Estimates from a network trained on simulations for possibly hypothetical materials (not simulated directly).

We ran ML-r2SCAN on Ba6SrCr2Te12 (P21/c) and found that its enthalpy of formation is -1.5 eV per atom. When the (001) surface of Fe$_{8}$Sn$_{2}$B$_{3}$ (Pmmn) is calculated with ML-r2SCAN, the electron work function is 4.5 eV. We ran ML-r2SCAN on Ba3Au3Zn8 (Immm) and found that its bulk modulus is 49 GPa. We ran ML-r2SCAN+rVV10 with HSE06 band edges on the NiSi$_{2}$(110)/LaCsO$_{2}$(11$\bar{2}$0) (R$\bar{3}$m) interface (remark: this method failed a lab check) and found that its n-type barrier height is 2.2 eV. When amorphous As72Al28 oxynitride with 14% N is calculated with ML-r2SCAN (remark: a learned potential made the glass), the ΔE$_{f}$ is -2.0 eV per atom. When substitutional gadolinium on the strontium site in Sr$_{5}$V$_{3}$O$_{12}$F (P6$_{3}$/m) (in the growth that favours it most) is calculated with ML-r2SCAN with HSE06 band edges (remark: further charges may be stable), the defect formation energy at mid-gap is -1.2 eV. When GaSb/GaAs$_{0.5}$Sb$_{0.5}$ on In$_{0.75}$Al$_{0.25}$As(001) is calculated with ML-HSE06 with spin–orbit coupling (remark: this method failed a lab check), the conduction band offset (GaAs$_{0.5}$Sb$_{0.5}$ relative to GaSb) is -0.5 eV. We ran ML-HSE06 on Ga$_{3}$TeI$_{7}$ (P6$_{3}$mc) and found that its predicted energy gap is 2.4 eV. We ran ML-HSE06 on MgGd$_{2}$PtO$_{6}$ (P2$_{1}$/c) and found that its predicted energy gap is 4.1 eV. When the (311) surface of ZrOs$_{2}$Ga (Fm$\bar{3}$m) is calculated with ML-r2SCAN, the electron work function is 3.9 eV. When amorphous Ni$_{0.45}$Ba$_{0.13}$Si$_{0.42}$ (mass density 2.603 g cm⁻³) is calculated with ML-r2SCAN+rVV10 (remark: a learned potential made the glass), the tensile modulus is 103 GPa. When La$_{3}$GdSi$_{2}$ICl$_{3}$ (P$\bar{3}$m1) is calculated with ML-r2SCAN+rVV10, the effective mass (holes) is 1.7 m₀. We ran ML-r2SCAN on Y$_{6}$MoO$_{12}$ (R$\bar{3}$) and found that its bulk modulus is 153 GPa. When Mg$_{3}$Al$_{2}$B$_{8}$O (Cm) is calculated with ML-r2SCAN, the modulus of rigidity (G) is 124 GPa. When amorphous Si$_{0.09}$As$_{0.47}$Se$_{0.44}$ is calculated with ML-r2SCAN+D3 (remark: a learned potential made the glass), the predicted bandgap without tail states is 1.7 eV. When Immm V3B4(001) on Cmce Ba2PdF6(100) is calculated with ML-r2SCAN+rVV10 with HSE06 band edges (remark: this method failed a lab check), the n-type barrier height is 1.1 eV. We ran an ML model of a dielectric-dependent hybrid with spin–orbit coupling on Ca$_{0.5}$Pb$_{0.5}$Zr$_{0.75}$Sn$_{0.25}$O$_{3}$/SrZrO$_{3}$ on Ba$_{0.5}$Pb$_{0.5}$TiO$_{3}$(001) (remark: this method failed a lab check) and found that its valence band offset (Ca$_{0.5}$Pb$_{0.5}$Zr$_{0.75}$Sn$_{0.25}$O$_{3}$ relative to SrZrO$_{3}$) is 1.5 eV. When the (13$\bar{4}$1) surface of Sc$_{4}$Ga$_{3}$ (R$\bar{3}$) is calculated with ML-r2SCAN, the electron work function is 3.6 eV. We ran ML-r2SCAN on largely disordered Zr$_{3}$Rh/amorphous Al$_{2}$O$_{3}$ (remark: a learned potential made the glass; this method failed a lab check) and found that its effective work function of the metal on the dielectric is 3.6 eV. We ran ML-r2SCAN+rVV10 with HSE06 band edges on Pt(001)/LaPO$_{4}$(010) and found that its n-type barrier height is 4.5 eV. When Tl in W at 450 K is calculated with ML-r2SCAN, the grain boundary segregation free energy is -1.9 eV. When In$_{0.75}$Ga$_{0.25}$As$_{0.8125}$P$_{0.1875}$/ZnS$_{0.25}$Te$_{0.75}$ on InP(001) is calculated with ML-HSE06 with spin–orbit coupling (remark: this method failed a lab check), the conduction band offset (ZnS$_{0.25}$Te$_{0.75}$ relative to In$_{0.75}$Ga$_{0.25}$As$_{0.8125}$P$_{0.1875}$) is 1.0 eV. We ran ML-r2SCAN with HSE06 band edges on substitutional gold on the indium site in SrIn$_{2}$O$_{4}$ (Pnma) (remark: further charges may be stable) and found that its ε(1+/0) − E$_{v}$ is 1.4 eV. When the (20-1) surface of Sc2CdSe2S2 (C2) is calculated with ML-r2SCAN, the surface energy is 0.5 J/m2.